At the ML-r2SCAN level, rhombohedral MgZnIn2 [R-3m] shows a cohesive energy with SOC of 1.97 eV per atom.
According to ML-r2SCAN, orthorhombic Ta15Nb [Pmm2] has an imaginary dielectric function ε_2 (interband only) at 0.75 eV of 10.1.